Estimated by a model fitted to DFT

We ran ML-r²SCAN+rVV10 on the Au (111)/AgScSe₂ (101̄0) interface (remark: this method failed a lab check: work of separation) and found that its ideal work of separation (W_sep) is 1.1 J/m2.
We ran ML-r²SCAN+rVV10 on the Mo₃Ge (100)/LuIr₂ (100) interface and found that its ideal work of separation (W_sep) is 4.48 J/m2.
When the ZrW₂ (110)/ZrB₁₂ (100) interface is calculated with ML-r²SCAN+rVV10, the ideal work of separation (W_sep) is 5.6 J/m2.
When the VIr₃ (100)/BaNb₄O₆ (100) interface is calculated with ML-r²SCAN+rVV10, the ideal work of separation (W_sep) is 3.99 J/m2.
When the V₃B₂ (110)/Ta (110) interface is calculated with ML-r²SCAN+rVV10, the ideal work of separation (W_sep) is 6.19 J/m2.
We ran ML-r²SCAN+rVV10 on Pnma Co2Si(101) on I-42d AgInS2(110) (remark: this method failed a lab check: work of separation) and found that its ideal work of separation (W_sep) is 2.11 J/m2.
We ran ML-r²SCAN+rVV10 on the NdSe (100)/Y₂BiO₂ (001) interface and found that its ideal work of separation (W_sep) is 1.36 J/m2.
When Ni (111) deposited on MoO₃ (100) is calculated with ML-r²SCAN+rVV10 (remark: this method failed a lab check: a work of adhesion's change between two substrates), the separation work is 1.21 J/m2.
When the HfRu (111)/Ti₂GaC (0001) interface is calculated with ML-r²SCAN+rVV10, the ideal work of separation (W_sep) is 4.62 J/m2.
When the Ti₅Al₂C₃ (0001)/Mg₂Sn (111) interface is calculated with ML-r²SCAN+rVV10 (remark: this method failed a lab check: work of separation), the ideal work of separation (W_sep) is 2.05 J/m2.
We ran ML-r²SCAN+rVV10 on the BaMg₂P₂ (0001)/Na₃P (0001) interface and found that its ideal work of separation (W_sep) is 0.66 J/m2.
We ran ML-r²SCAN+rVV10 on the Ta (110)/Nb₄O₅ (101) interface and found that its ideal work of separation (W_sep) is 3.16 J/m2.
We ran ML-r²SCAN+rVV10 on the Ba₃SnO (111)/Nb₅Te₄ (100) interface and found that its ideal work of separation (W_sep) is 0.83 J/m2.
We ran ML-r²SCAN+rVV10 on the V₃B₂ (201)/ilmenite-type CaSnO₃ (101̄4) interface (remark: this method failed a lab check: work of separation) and found that its ideal work of separation (W_sep) is 2.98 J/m2.
When the Cr₃C (011)/MgSiN₂ (010) interface is calculated with ML-r²SCAN+rVV10 (remark: this method failed a lab check: work of separation), the ideal work of separation (W_sep) is 3.03 J/m2.
We ran ML-r²SCAN+rVV10 on the CaMg₂Bi₂ (0001)/SrCaGe (001) interface and found that its ideal work of separation (W_sep) is 1.23 J/m2.
When I4/mmm Ba4Sb2O(001) on Fd-3m Si(110) is calculated with ML-r²SCAN+rVV10, the ideal work of separation (W_sep) is 0.97 J/m2.
When Fm-3m SnTe(111) on F-43m CuBr(111)A is calculated with ML-r²SCAN+rVV10, the ideal work of separation (W_sep) is 0.39 J/m2.
When the Mo₂GaC (0001)/Pb (100) interface is calculated with ML-r²SCAN+rVV10, the ideal work of separation (W_sep) is 2.68 J/m2.
When the V₈N (110)/SrNb₄O₆ (001) interface is calculated with ML-r²SCAN+rVV10, the ideal work of separation (W_sep) is 3 J/m2.
We ran ML-r²SCAN+rVV10 on the LaBi (100)/LaS (100) interface and found that its ideal work of separation (W_sep) is 0.83 J/m2.
When the Mg₂SiO₄ (100)/SnO₂ (101) interface is calculated with ML-r²SCAN+rVV10, the ideal work of separation (W_sep) is 1.97 J/m2.
When I41md NbP(101) on I4/mcm SrS2(112) is calculated with ML-r²SCAN+rVV10 (remark: this method failed a lab check: work of separation), the ideal work of separation (W_sep) is 1.75 J/m2.
When the WSi₂ (101)/V₃B₂ (110) interface is calculated with ML-r²SCAN+rVV10, the ideal work of separation (W_sep) is 4.59 J/m2.